Estimates, from a fitted model

Table. ML-estimated band gap [electronvolts].
BaErLiS3 = 3.3
Sr3Eu3.85Nd0.15O9 = 3.6
NaN0.99Cl0.01O3 = 4.3
GeSe0.7S0.3 = 1.3
LiAlS2 = 4.8
Be5O30Ta11 = 4.0
Ca0.96Co0.04Te = 3.3
BaNiOS = 1.0
ErPS0.63Se0.37 (Pnma) = 1.1
Yb0.06Sb1.94Se3 (Pnma) = 1.1
K3SSe11Ta2 = 1.7
PbAlO2Br = 4.0
magnesium germanium phosphide = 2.1
K0.77Na0.23Ag2PS4 = 2.9
B0.64In0.13Ga0.2208Au0.0092N (P63mc) = 3.8
LaH9S1.5W0.5O12 = 4.9
Al2C2Ca (P-3m1) = 1.9
In2Na2OS3 = 2.9
Zn0.92Fe0.08O = 3.3
SiSbS2.88Se0.12 = 1.9
Al3Ba2Br9Cl4 = 6.0
Cl2Ge2O3 = 5.2
Rb2SnBr5.53I0.47 (Fm-3m) = 2.3
MnGeP2 = 1.3